Rough figures, taken from calculations and perturbed at random

According to approximate r2SCAN, the -4 state of Zn on In moving with a neighbouring V_In in In2O3 [Ia-3] (bixbyite) (remark: The guest and the vacancy have formal charges of one sign, so they may repel, and be kept together only by the definition) has an activation energy for migration (in all three dimensions) of 1.74 eV. At the approximate r2SCAN level, interstitial Co atoms in charge state 0 in GaP (zinc-blende, unpaired electrons: 1) (remark: The search reached its limit of time before it had tried every likely hop, so a lower path is likelier than usual) shows a migration barrier (in all three dimensions) of 0.54 eV.